trigonal Ca2I3Br (P-3m1, No. 164) | ML-r²SCAN | electron effective mass 0.9 m0
NiP2 (C2/c), Ni migration by the interstitial mechanism, charge: 2, path: the easiest | ML-HSE06 on a learned potential's paths | migration energy 0.8 eV
(011) orthorhombic intermetallic Y2Zn3In surface (Fmmm, No. 69) | ML-r²SCAN+rVV10 | E_vac − EF 3.6 eV
Ca6Mg6Nb7O29 (P-1), Ca migration by the vacancy mechanism, charge: 2, path: the easiest | ML-HSE06 on a learned potential's paths | migration energy 2.0 eV
triclinic TiV12N3 (titanium vanadium nitride) (P-1, No. 2), (1-30) surface plane | ML-GGA-PBEsol | E_vac − EF 4.1 eV
amorphous Ta52Si48 oxide | an ML model of a learned potential | density ρ 4.6 g/cm^3
amorphous La47Zr32Ta21 oxide | ML-r²SCAN+rVV10 (remark: a learned potential made the glass) | density ρ 6.5 g/cm^3
a-Si0.67Y0.25Al0.08O1.38N0.303 | ML-r²SCAN+rVV10 (remark: a learned potential made the glass) | per-atom formation energy -2.8 eV/atom
amorphous Sb52Te35S13 | ML-r²SCAN (remark: a learned potential made the glass) | DC dielectric constant 42
solid solution of sodium in iridium at a temperature of 600 K | ML-r²SCAN | segregation free energy at grain boundaries (ΔF_seg) -0.9 eV
(111) cubic intermetallic Ag3Cu2Be surface (Fd-3m, No. 227) | ML-r²SCAN | E_vac − EF 4.4 eV
NiAl on 6H-SiC(0001) | ML-r²SCAN | energy per unit interface area 2.1 J m-2
Cu2MgSiS4 (Pmn21), C on S's site | ML-DD-RSH-CAM (remark: further charges may be stable) | (0/−1) charge transition level above the VBM 1.9 eV
(110) cubic intermetallic MoCr4Ga surface (F-43m, No. 216) | ML-RPBE | H adsorption energy (RPBE) -0.8 eV
amorphous 57.7SrO·22.7La2O3·19.6TiO2 | ML-r²SCAN+rVV10 (remark: a learned potential made the glass) | density ρ 5.1 g/cm^3
interface of AlxGa1−xAs (x = 0.375) with In0.4375Al0.3125Ga0.25P on GaAs(001) | ML-HSE06+SOC (remark: this method failed a lab check) | valence band offset ΔEv (positive if lower in In0.4375Al0.3125Ga0.25P) 0.5 eV